Y3Bi2Pt (Cmc21) by ML-r2SCAN+rVV10 → bulk modulus B 69 GPa
PbSe(100) [Fm-3m] with an YOF(0001) [R-3m] overlayer by ML-r2SCAN+rVV10 (remark: this method failed a lab check) → W_sep 0.31 J/m²
Mo2O5Si (C2), (100)-oriented surface by ML-r2SCAN → surface energy σ 1.28 J/m²
amorphous Zr50La50 oxynitride with 47% N by ML-r2SCAN (remark: a learned potential made the glass) → zero-frequency dielectric constant 28.0
GeSi (F-43m), C substitutional on Ge (C_Ge), in the growth that favours it most by ML-r2SCAN with HSE06 band edges (remark: further charges may be stable) → formation energy ΔE_f with the Fermi level at the center of the bandgap 2.36 eV
PSc2 (P-62m) by ML-r2SCAN+rVV10, quasi-harmonic to first order → r²SCAN orientation-averaged coefficient of linear thermal expansion at 300 K 10.9 10⁻⁶/K
SrSe(100) [Fm-3m]/ZnS(100) [F-43m] junction by ML-r2SCAN+rVV10 with HSE06 band edges → valence band offset (SrSe relative to ZnS) 0.21 eV
Ba2K3NbO6 (R-3), neutral O-site vacancy (V_O), O-rich by ML-r2SCAN+U → E_f 6.14 eV
SrCaAlSbO6 (P-1) by ML-HSE06 → electronic contribution to the dielectric constant 3.53
ScZrGa6B4 (Pmmm) by ML-r2SCAN → ΔE_f -0.30 eV/atom
a-Ge0.6Sc0.4O1.8/GaN insulator-semiconductor interface by ML-r2SCAN with hybrid band edges (remark: a learned potential made the glass; this method failed a lab check) → conduction band offset (Ge0.6Sc0.4O1.8 relative to GaN) 1.47 eV
TiGeSe bilayer by ML-r2SCAN+rVV10 (remark: this method failed a lab check) → work of separation W_sep 0.465 J/m²
Ge6In2K2La5 (P-3m1) by ML-r2SCAN+rVV10 → ΔE_f -0.73 eV/atom
magnesium carbodiimide (R-3m) by an ML model of a calculation of effective masses (r2SCAN on HSE06's structure, without spin-orbit coupling) → direction-averaged hole mass 1.39 m0
AcLiS2Se6Tc6 (P1) by ML-r2SCAN → r2SCAN high-frequency relative permittivity 12.1
a-ZrO2–Y2O3 (74.2 mol% ZrO2, 25.8 mol% Y2O3) by ML-r2SCAN (remark: a learned potential made the glass) → zero-frequency dielectric constant 21.9
potassium vanadium trioxide (Amm2), (010)-oriented surface, from the bulk band edges by ML-r2SCAN → ionization energy 7.19 eV
3C-aluminium nitride, Fe substitutional on Al (Fe_Al) by an ML model of the study of a defect (r2SCAN, against HSE06's band edges) (remark: further charges may be stable) → defect formation energy at mid-gap under the most favorable growth conditions 1.44 eV
Pm-3m ScAl3(100) on I-43d Bi4Si3O12(100) by ML-r2SCAN+rVV10 with HSE06 band edges (remark: this method failed a lab check) → electron injection barrier 2.00 eV
Hf4N5Nb (P6_3/mmc) by ML-r2SCAN, quasi-harmonic to first order → r²SCAN orientation-averaged coefficient of linear thermal expansion at 300 K 6.0 10⁻⁶/K
palladium, S as a dilute alloying solute by ML-r2SCAN → heat of solution with respect to the pure elemental solute 0.29 eV
a-TiO2-ZrO2-HfO2 (molar ratio 44:40:16) by ML-r2SCAN with HSE06's shift (remark: a learned potential made the glass; this method failed a lab check) → estimated band gap energy by the Tauc method 4.25 eV
Bi3Ni4Se5 (R3) by ML-r2SCAN+rVV10 → bulk modulus B 83 GPa
Ba2Ga2(Al2O5)(AlO3)2 (P-1) by ML-PBE0 → estimated bandgap energy 6.29 eV